Machine-learning estimates, not calculations

Formula, Space group, System, Functional, Remark, Result
"SiGe, ordered as zinc blende (the real alloy is random)", -, Pd on the Si sublattice next to Pt at a site normally held by Ge, ML-predicted HSE06, -, binding energy (positive if they attract) (Pd_Si(-1) + Pt_Ge(0) → Pd_Si–Pt_Ge(-1)) 0.91 eV
3C-SiC, -, +2 state of vacancy-mediated Zn_Si (V_Si partner), estimated r2SCAN, -, energy barrier for diffusion (excluding formation) 4.66 eV
sapphire (Al2O3), -, single O interstitial as a nearest neighbour of interstitial Co, estimated HSE06, shallow levels aren't counted, +3/+2 ionization level above the VBM 0.87 eV
wurtzite AlN, -, In on Al's site next to Sr on Al's site, ML-HSE06, shallow levels aren't counted, energy of the +1/0 transition above the valence band top 0.75 eV
NiSi2, -, "Ge_Ni–V_Ni pair, fluorite-type", ML-r2SCAN, -, energy barrier for diffusion (excluding formation) 3.19 eV
bulk 2H-MoS2, -, complex of substitutional Ca on the Mo site and one As atom in place of a host S atom at nearest-neighbour separation, estimated HSE06, shallow levels aren't counted, E(+1/0) − E_VBM 0.17 eV
wurtzite GaN, P63mc, interstitial N atom immediately neighbouring substitutional Hf on the Ga site, ML-predicted HSE06, -, binding energy (attraction positive) for Hf_Ga(+1) + N_i(-1) → Hf_Ga–N_i(0) 1.47 eV
diamond cubic Si, -, nearest-neighbour configuration of the Ni_i defect and the Cr interstitial, surrogate HSE06, shallow levels aren't counted, ε(+1/0) − E_V 1.06 eV
wurtzite beryllium oxide, -, "vanadium hopping between interstitial positions, doubly positive", estimated r²SCAN, -, migration barrier 1.7 eV
GaSb, -, "Re interstitial [-1], zinc-blende", estimated r2SCAN, -, energy barrier for diffusion (excluding formation) 1.04 eV
monoclinic HfO2, -, first-neighbour pair formed by the Be_Hf substitutional defect and the Be_i defect, surrogate HSE06, -, energy gain upon Be_Hf(-2) + Be_i(0) → Be_Hf–Be_i(-2) 1.15 eV
HfZrO4, Pc, "N occupying one O site with the In_Zr substitutional defect as its nearest neighbour, an ordered alloy", surrogate HSE06, -, binding energy (positive if they attract) (In_Zr(-1) + N_O(+5) → In_Zr–N_O(+4)) 1.49 eV
Si2N2O, Cmc21, "extra, interstitial F atom beside Fe replacing a Si atom", estimated HSE06, -, fixed-charge binding energy for Fe_Si(-1) + F_i(-1) → Fe_Si–F_i(-2) -0.32 eV
β-Si3N4, -, magnesium on the silicon site paired with selenium substituting for nitrogen, ML-predicted HSE06, -, binding energy (positive if they attract) (Mg_Si(0) + Se_N(+1) + h⁺ → Mg_Si–Se_N(+2)) 1.49 eV
monoclinic Ga2O3, -, complex of Fe in place of one Ga atom and substitutional Sb on the Ga sublattice, estimated HSE06, -, "energy lowering upon pairing, Fe_Ga(0) + Sb_Ga(+1) → Fe_Ga–Sb_Ga(+1) 0.48 eV"
cubic Y2O3, Ia-3, substitutional In on the Y sublattice next to interstitial F, surrogate HSE06, -, energy gain upon In_Y(0) + F_i(+1) → In_Y–F_i(+1) 0.3 eV